Surrogate-model predictions

ML-predicted HSE06 predicts that a Nb–Cu defect pair (Nb_Ga–Cu_i) in wurtzite gallium nitride has a binding energy Eb (energy released on pairing) for (Nb_Ga-Cu_i)^•• from Nb_Ga^• + Cu_i^• of -0.01 eV.

ML-HSE06 gives a Zn–Be defect pair (Zn_W–Be_i) in 2H-tungsten disulfide [P6_3/mmc] a binding energy Eb (energy released on pairing) for n-type limit, EF = Ec of 1.78 eV.

surrogate HSE06 predicts that Ta on C's site next to interstitial O in 3C-SiC [F-43m] has a binding energy Eb (energy released on pairing) for n-type limit, EF = Ec of 0.59 eV.

surrogate HSE06 predicts that a Sn–Cl defect pair (Sn_La–Cl_i) in rhombohedral perovskite lanthanum aluminate has a binding energy Eb (energy released on pairing) for (Sn_La-Cl_i)^× from Sn_La^• + Cl_i′ of 1.01 eV.